Calculated results with some random noise added

According to approximate HSE06, the Ca_Hf-Mg_Hf pair in monoclinic HfO2 in P21/c (remark: the host may rearrange around Ca_Hf–Mg_Hf(0); the host may rearrange around Ca_Hf(0); the host may rearrange around Mg_Hf(+2)) has a binding energy (positive if they attract) (Fermi level at the host's own trapped hole's level) of 0.42 eV.

According to approximate HSE06, a nearest-neighbor pair of a copper interstitial and lanthanum on the aluminum site in α-Al2O3 (remark: La_Al–Cu_i(+4) may not be converged) has a complex binding energy, La_Al(+1) + Cu_i(+3) → La_Al–Cu_i(+4) of -0.48 eV.

According to approximate HSE06, C on O's site next to Hf on Ga's site in β-Ga2O3 (remark: the host may rearrange around C_O–Hf_Ga(+2)) has a transition level above valence band (+2/+1) of 1.56 eV.

At the approximate HSE06 level, C on Ga's site next to interstitial F in wurtzite GaN (remark: C_Ga–F_i can rearrange into a lower defect) shows a +1/0 level, VBM-referenced of 1.54 eV.

According to approximate HSE06, an extra O atom between lattice sites adjacent to one Ga atom in place of a host Si atom in 4H-SiC in P63mc has a 0/-1 ionization level above the VBM of 1.32 eV.

According to approximate HSE06, a complex of a F atom occupying an O site and Zr substituting for Si in alpha-quartz SiO2 in P3221 has a binding energy evaluated at mid-gap of 0.7 eV.

At the approximate HSE06 level, diffusing Sn interstitials [+2] in quartz-type GeO2 shows a rate-limiting migration barrier (along [0 0 1]) of 0.53 eV.